Formula; Functional; Remark; n-SBH [eV]
PtGe contact on GaN(10-10); ML-r²SCAN with HSE06 band edges; this method failed a lab check; 1.09
Ti2N on Si(111); ML-r²SCAN with HSE06 band edges; this method failed a lab check; 0.40
Y3Ge5 contact on 3C-SiC(001); ML-r²SCAN with HSE06 band edges; this method failed a lab check; 0.31
NiB on c-BN(001); ML-r²SCAN with HSE06 band edges; this method failed a lab check; 3.16
TiB2 contact on Si(110); ML-r²SCAN with HSE06 band edges; this method failed a lab check; 0.46
ScNi2Ga contact on AlAs(001); ML-r²SCAN with HSE06 band edges; this method failed a lab check; 0.55
NbPd3 contact on Ge(110); ML-r²SCAN with HSE06 band edges; this method failed a lab check; 0.55
HfMo2 contact on InGaP2(001); ML-r²SCAN with HSE06 band edges; this method failed a lab check; 0.71
RhTe contact on Si(110), with Er segregation; ML-r²SCAN with HSE06 band edges; "this method failed a lab check; 4f levels left out"; 0.45
Ti3AlC2 contact on O-terminated diamond(111); ML-r²SCAN with HSE06 band edges; this method failed a lab check; 3.75
ErS on ZnO(000-1); ML-r²SCAN with HSE06 band edges; "this method failed a lab check; 4f levels left out"; 0.05
IrSi on α-Ga2O3(11-20); ML-r²SCAN with HSE06 band edges; this method failed a lab check; 0.53
LaC2 contact on SiGe(110); ML-r²SCAN with HSE06 band edges; this method failed a lab check; 0.65
YGa contact on Ge(001); ML-r²SCAN with HSE06 band edges; this method failed a lab check; 0.35
ScNi2Ga contact on InP(001); ML-r²SCAN with HSE06 band edges; this method failed a lab check; 0.08
ScPt3 on InGaAs2(001); ML-r²SCAN with HSE06 band edges; this method failed a lab check; -0.08
Nb3Au on ZnO(0001); ML-r²SCAN with HSE06 band edges; this method failed a lab check; -0.69
MoAl5 contact on β-Ga2O3(100); ML-r²SCAN with HSE06 band edges; this method failed a lab check; -0.04
Ni2Ga3 contact on diamond(110); ML-r²SCAN with HSE06 band edges; this method failed a lab check; 4.26
MoP on GaAs(110); ML-r²SCAN with HSE06 band edges; this method failed a lab check; 0.57
La4Rh3 on ZnO(10-10); ML-r²SCAN with HSE06 band edges; this method failed a lab check; -0.29
Y3Au2 on ZnO(000-1); ML-r²SCAN with HSE06 band edges; this method failed a lab check; -0.08
BaSi contact on H-terminated diamond(001); ML-r²SCAN with HSE06 band edges; this method failed a lab check; 2.94
Ti3Pt on β-Ga2O3(-201); ML-r²SCAN with HSE06 band edges; this method failed a lab check; -0.30
HfGa3 contact on AlGaAs2(001); ML-r²SCAN with HSE06 band edges; this method failed a lab check; 0.85
TiAl2 on Si(111); ML-r²SCAN with HSE06 band edges; this method failed a lab check; 0.34
PdGa contact on CdTe(001); ML-r²SCAN with HSE06 band edges; this method failed a lab check; 0.39
NbNi3 contact on SiGe(110); ML-r²SCAN with HSE06 band edges; this method failed a lab check; 0.64
ErGa3 contact on Si(110); ML-r²SCAN with HSE06 band edges; "this method failed a lab check; 4f levels left out"; 0.52
Mg2Au contact on O-terminated diamond(110); ML-r²SCAN with HSE06 band edges; this method failed a lab check; 3.46
Hf3Rh5 on BAs(110); ML-r²SCAN with HSE06 band edges; this method failed a lab check; 1.45
MoN contact on ZnO(000-1); ML-r²SCAN with HSE06 band edges; this method failed a lab check; 0.54